## AuSnRh$_{2}$ in P4/mmm, No. 123
ML-r²SCAN results
hydrostatic bulk modulus: 197 GPa